A fitted model's guesses for known or invented materials (not simulated directly).

When Au5Ga (P21/m) is calculated with ML-DFT-r2SCAN, the plasma frequency is 6.58 eV.
When Cs2MgCr4O14·2H2O (P-1) is calculated with ML-DFT-r2SCAN (remark: without LO-TO splitting), the highest zone-center phonon frequency is 3564 cm⁻¹.
When As6ThWS8 (F-43m) is calculated with ML-HSE06 with spin-orbit coupling, the estimated band gap is 1.01 eV.
We ran ML-DFT-r2SCAN on Pd6NbCr5 (Cmmm) and found that its plasma frequency is 2.69 eV.
When Mn migration by the interstitial mechanism in MnScN2 (P-3m1) (charge: 3, path: the easiest) is calculated with ML-HSE06 on a learned potential's paths, the migration barrier is 1.17 eV.
When the (112) surface of Ba8HfSn7O24 (I4/mmm) is calculated with ML-DFT-r2SCAN, the ionization potential is 4.90 eV.
When amorphous Si96Ta4 oxide is calculated with an ML model of a learned potential, the density is 2.39 g/cm³.
When amorphous Sb35Ga10S55 is calculated with an ML model of a learned potential, the density is 4.15 g/cm³.